Estimates, from a fitted model

ML-estimated elastic constant C12 [GPa]
B2CNbNi2: 190
In2Yb: 36
ZnCu0.9Au0.1: 100
Ge2KSe7: 9
Ga2Mo: 100
Re0.3Fe0.7: 170
Na2PbF4: 26
Au0.97Sb0.03: 150
SNbV: 120
AgNbV: 110
B2ClNi2Sc: 90
cubic perovskite CaF3Tl: 28
Fe1.73Rh0.27Sb: 80
SrPt2P1.9As0.1: 79
Al6Si: 59
Ga8Mn4Yb: 40
Rb2InAgBr6: 19
ZrBr2.3256Cl0.9044 [P63/mcm, No. 193]: 11
CuF4Mg: 59
Dy2O7Pb2: 100
ordered Cd0.5Hg0.5F2: 70
B2CCo2Y: 140
Sc1.91Cu0.09O3: 130
P7Pd3: 63